Y$_{8}$Rh$_{3}$Pt$_{2}$ [Cmmm] by ML-DFT (r2SCAN) (remark: without LO-TO splitting) => highest-frequency Γ mode without LO–TO splitting 191 cm⁻¹
La$_{3}$N$_{4}$H$_{3}$ [P2/m] by ML-DFT (r2SCAN) (remark: without LO-TO splitting) => highest-frequency Γ mode without LO–TO splitting 3303 cm⁻¹
TiSn3Se8 [Cm] by ML-hybrid DFT (HSE06) (remark: without LO-TO splitting) => highest-frequency Γ mode without LO–TO splitting 289 cm⁻¹
Fe$_{3}$B$_{7}$O$_{13}$Br [R3c] by ML-r²SCAN+U (remark: without LO-TO splitting) => highest-frequency Γ mode without LO–TO splitting 1315 cm⁻¹
Y2Pt2O7 [Fd-3m] by ML-DFT (r2SCAN) (remark: without LO-TO splitting) => highest-frequency Γ mode without LO–TO splitting 685 cm⁻¹
SrRuO3(O2) [P21/m] by ML-DFT (r2SCAN) (remark: without LO-TO splitting) => highest-frequency Γ mode without LO–TO splitting 913 cm⁻¹
MgMnSnO$_{4}$ [Imma] by ML-r²SCAN+U (remark: without LO-TO splitting) => highest-frequency Γ mode without LO–TO splitting 636 cm⁻¹
LaAc3Mg4O10 [P1] by ML-DFT (r2SCAN) (remark: without LO-TO splitting) => highest-frequency Γ mode without LO–TO splitting 646 cm⁻¹
Fr$_{2}$SnBi$_{2}$ [Ibam] by ML-r²SCAN+rVV10 (remark: without LO-TO splitting) => highest-frequency Γ mode without LO–TO splitting 169 cm⁻¹
AgBiSe$_{2}$ [P$\bar{3}$m1] by ML-r²SCAN+rVV10 (remark: without LO-TO splitting) => highest-frequency Γ mode without LO–TO splitting 162 cm⁻¹
Y$_{3}$AuS$_{6}$ [P$\bar{1}$] by ML-DFT (r2SCAN) (remark: without LO-TO splitting) => highest-frequency Γ mode without LO–TO splitting 352 cm⁻¹
AlH$_{2}$V$_{2}$O$_{6}$·4H$_{2}$O [P$\bar{1}$] by ML-r²SCAN+rVV10 (remark: without LO-TO splitting) => highest-frequency Γ mode without LO–TO splitting 3649 cm⁻¹
Mg$_{3}$InN$_{3}$ [P$\bar{3}$1m] by ML-DFT (r2SCAN) (remark: without LO-TO splitting) => highest-frequency Γ mode without LO–TO splitting 632 cm⁻¹
SrCa$_{5}$S$_{6}$ [C2/m] by ML-DFT (r2SCAN) (remark: without LO-TO splitting) => highest-frequency Γ mode without LO–TO splitting 292 cm⁻¹
TaSi$_{64}$ [P$\bar{4}$3m] by ML-DFT (r2SCAN) (remark: without LO-TO splitting) => highest-frequency Γ mode without LO–TO splitting 517 cm⁻¹
double perovskite Sc$_{2}$NiMnO$_{6}$ by ML-r²SCAN+U (remark: without LO-TO splitting) => highest-frequency Γ mode without LO–TO splitting 677 cm⁻¹
C$_{2}$H$_{9}$N$_{4}$KO$_{3}$S [P$\bar{1}$] by ML-r²SCAN+rVV10 (remark: without LO-TO splitting) => highest-frequency Γ mode without LO–TO splitting 3775 cm⁻¹
Na$_{2}$Ca$_{2}$LaScTe$_{6}$ [P2$_{1}$] by ML-r²SCAN+rVV10 (remark: without LO-TO splitting) => highest-frequency Γ mode without LO–TO splitting 224 cm⁻¹
LaTbZnHgSe5 [P-1] by ML-r²SCAN+rVV10 (remark: without LO-TO splitting) => highest-frequency Γ mode without LO–TO splitting 233 cm⁻¹
Hg$_{5}$TeS$_{4}$ [P3m1] by ML-r²SCAN+rVV10 (remark: without LO-TO splitting) => highest-frequency Γ mode without LO–TO splitting 277 cm⁻¹
Ba$_{4}$DyO(BO$_{3}$)$_{3}$ [Cm] by ML-r²SCAN+rVV10 (remark: without LO-TO splitting) => highest-frequency Γ mode without LO–TO splitting 1318 cm⁻¹
BaCeO3 [Pm-3m] by ML-DFT (r2SCAN) (remark: without LO-TO splitting) => highest-frequency Γ mode without LO–TO splitting 482 cm⁻¹
LaCu$_{3}$Se$_{3}$ [P$\bar{3}$1m] by ML-r²SCAN+rVV10 (remark: without LO-TO splitting) => highest-frequency Γ mode without LO–TO splitting 204 cm⁻¹
ZnIn$_{2}$VO$_{6}$ [P1] by ML-r²SCAN+U (remark: without LO-TO splitting) => highest-frequency Γ mode without LO–TO splitting 690 cm⁻¹